* RhPdSn2 (P-3m1): ML-r²SCAN plasma frequency 6.8 eV
* amorphous P0.42Zn0.29Ga0.24In0.05O1.775: ML-r2SCAN+rVV10 (remark: a learned potential made the glass) formation energy -2.2 eV/atom
* Li6MgTe4 (Fd-3m): ML-r2SCAN and r2SCAN+rVV10 static dielectric constant 9
* Ba2Cu6As5 (105) surface (#139): ML-r²SCAN work function 3.9 eV
* La2Pd3Ga2 (010) surface (#63): ML-r²SCAN work function 3.5 eV
* amorphous Ti0.26Hf0.25Si0.25B0.24O1.88: ML-r²SCAN (remark: a learned potential made the glass) static dielectric constant 10
* K5CuO2S (#123): ML-r²SCAN (remark: without LO-TO splitting) highest zone-center phonon frequency 647 cm⁻¹
* Zr13Ir (#12): ML-r²SCAN bulk modulus 97 GPa
* Ra11Ir4O24 (I41/a): ML-r²SCAN (remark: without LO-TO splitting) highest zone-center phonon frequency 743 cm⁻¹
* HfO2(001) (Pbca)/tetragonal Ca4As2O(001) interface: ML-r2SCAN+rVV10 with HSE06 band edges valence offset (film less substrate) -3.9 eV
* Ir in contact with ZnO(0001): ML-r²SCAN interface energy 2.4 J/m²
* K3NaMgF6 (#5): ML-r2SCAN+rVV10 hole mass 17 m_e
* SrLa2O4 (Cmcm): ML-PBEsol formation energy -3.2 eV per atom
* Mg2Os2O7 (#98): ML-r²SCAN estimated band gap 0.6 eV
* amorphous Si0.41Nb0.32Al0.27O2.025: ML-r2SCAN+rVV10 (remark: a learned potential made the glass) density 3.1 g/cm³
* Rb21Ag3Se8F8 (#176): ML-GW (G₀W₀@r2SCAN) estimated band gap 3.2 eV